Machine-learning estimates, not calculations

Crystal & Theory & Work of separation [J/m²] \\
\hline
LaMg(110) [Pm-3m] on top of CoPt(101) [P4/mmm] & estimated r²SCAN+rVV10 & 3.51 \\
LiBr(110) [Fm-3m] on top of SiS$_{2}$(100) [Ibam] & estimated r²SCAN+rVV10 & 0.14 \\